Machine-learning estimates, not calculations

crystal & theory & remark & W_sep [J/m²] \\
\hline
Co2FeAl(111) on Ti2Se(100) & ML-estimated r2SCAN+rVV10 & - & 4.1 \\
PtGe(001) on SrMoO4(001) & ML-estimated r2SCAN+rVV10 & this method failed a lab check: work of separation & 0.5 \\
V3B4(110) on NiSb2(010) & ML-estimated r2SCAN+rVV10 & - & 2.1 \\
HfMo2(100) on Ta(100) & ML-estimated r2SCAN+rVV10 & - & 5.2 \\